Learned estimates of DFT results for known or invented materials

Mn$_{7}$Sc$_{3}$ [C2/m]
functional: ML-r2SCAN meta-GGA
root-mean-square Fermi velocity: 1.45 ×10⁵ m/s

RuIn$_{4}$Ti$_{12}$Ba$_{3}$O$_{7}$ [P4/mmm]
functional: ML-r2SCAN meta-GGA
root-mean-square Fermi velocity: 2.40 ×10⁵ m/s

NiSnSb [Pmn21]
functional: ML-r2SCAN meta-GGA
root-mean-square Fermi velocity: 7.59 ×10⁵ m/s

MgRhCa [Pnma]
functional: ML-r2SCAN meta-GGA
root-mean-square Fermi velocity: 5.49 ×10⁵ m/s

Bi$_{3}$Au$_{4}$Pt$_{2}$ [C2/m]
functional: ML-r2SCAN meta-GGA
root-mean-square Fermi velocity: 7.01 ×10⁵ m/s

Ca$_{7}$Ga$_{5}$SnGe$_{4}$Rh [P$\bar{4}$m2]
functional: ML-r2SCAN meta-GGA
root-mean-square Fermi velocity: 4.57 ×10⁵ m/s

AlAu$_{4}$Ba$_{2}$Ge$_{3}$ [P$\bar{4}$m2]
functional: ML-r2SCAN meta-GGA
root-mean-square Fermi velocity: 6.60 ×10⁵ m/s

AuMg$_{2}$Sr$_{2}$ [C2/c]
functional: ML-r2SCAN meta-GGA
root-mean-square Fermi velocity: 4.17 ×10⁵ m/s